ML estimates for real and hypothetical materials (not calculations)

When amorphous Bi57Ti23Al20 oxide is calculated with ML-DFT (r2SCAN) (remark: a learned potential made the glass), the zero-frequency dielectric constant is 23.6. We ran ML-DFT (r2SCAN) on amorphous aluminum zinc oxynitride (Al0.73Zn0.27O0.862N0.335) (remark: a learned potential made the glass) and found that its zero-frequency dielectric constant is 9.9. We ran ML-DFT (r2SCAN) on amorphous Zn61As39 oxide (remark: a learned potential made the glass) and found that its zero-frequency dielectric constant is 11.2. When amorphous Y75Hf25 oxynitride with 46% N is calculated with ML-DFT (r2SCAN) (remark: a learned potential made the glass), the zero-frequency dielectric constant is 21.4. When a-Sn0.4Al0.35In0.14Zn0.11O1.65 is calculated with ML-DFT (r2SCAN) (remark: a learned potential made the glass), the zero-frequency dielectric constant is 12.9. When a-Hf0.63Y0.37O1.81 is calculated with ML-DFT (r2SCAN) (remark: a learned potential made the glass), the zero-frequency dielectric constant is 19.3. We ran ML-DFT (r2SCAN) on amorphous boron silicon zirconium calcium oxynitride (B0.37Si0.34Zr0.18Ca0.11O1.117N0.392) (remark: a learned potential made the glass) and found that its zero-frequency dielectric constant is 8.5. When a-Sn0.56Ga0.26Zn0.13Si0.05O1.74 is calculated with ML-DFT (r2SCAN) (remark: a learned potential made the glass), the zero-frequency dielectric constant is 13.4. We ran ML-DFT (r2SCAN) on a-Zr0.48Zn0.29Mg0.23O1.48 (remark: a learned potential made the glass) and found that its zero-frequency dielectric constant is 18.7. When amorphous Bi50Sr26Hf24 oxide is calculated with ML-DFT (r2SCAN) (remark: a learned potential made the glass), the zero-frequency dielectric constant is 18.7. When a-N-Si-C (36 at.% Si and 25 at.% C, balance N, 2.568 g/cm3) is calculated with ML-DFT (r2SCAN) (remark: a learned potential made the glass), the zero-frequency dielectric constant is 9.1. When a-Hf0.63Mg0.25La0.12O1.69 is calculated with ML-DFT (r2SCAN) (remark: a learned potential made the glass), the zero-frequency dielectric constant is 18.5. When a-Ba0.38Al0.39Hf0.23O1.42 is calculated with ML-DFT (r2SCAN) (remark: a learned potential made the glass), the zero-frequency dielectric constant is 12.6. We ran ML-DFT (r2SCAN) on a-As0.52Ga0.24Se0.24 (remark: a learned potential made the glass) and found that its zero-frequency dielectric constant is 14.8. We ran ML-DFT (r2SCAN) on amorphous Sn11Sb10Zn79 (remark: a learned potential made the glass) and found that its zero-frequency dielectric constant is 21.4. When a-Zn0.58Zr0.3Ge0.12O1.42 is calculated with ML-DFT (r2SCAN) (remark: a learned potential made the glass), the zero-frequency dielectric constant is 16.1. We ran ML-DFT (r2SCAN) on a-Se0.57Hf0.33As0.1 (remark: a learned potential made the glass) and found that its zero-frequency dielectric constant is 18.2. We ran ML-DFT (r2SCAN) on amorphous Ga65Ti22Ge7Hf6 oxide (remark: a learned potential made the glass) and found that its zero-frequency dielectric constant is 13.9. When a-B0.69Ge0.19Bi0.12O1.59 is calculated with ML-DFT (r2SCAN) (remark: a learned potential made the glass), the zero-frequency dielectric constant is 5.81. When a-In0.63Zn0.16Al0.1Te0.11O1.48 is calculated with ML-DFT (r2SCAN) (remark: a learned potential made the glass), the zero-frequency dielectric constant is 15.4. When a-Zr0.5Hf0.36Sr0.08Ba0.06O1.86 is calculated with ML-DFT (r2SCAN) (remark: a learned potential made the glass), the zero-frequency dielectric constant is 19.9. When a-In0.75Ti0.21Nb0.04O1.65 is calculated with ML-DFT (r2SCAN) (remark: a learned potential made the glass), the zero-frequency dielectric constant is 19.3. When a-Se0.81Te0.15Si0.04 is calculated with ML-DFT (r2SCAN) (remark: a learned potential made the glass), the zero-frequency dielectric constant is 11.7. We ran ML-DFT (r2SCAN) on a-Te0.55La0.37Hf0.05Si0.03O1.81 (remark: a learned potential made the glass) and found that its zero-frequency dielectric constant is 17.6.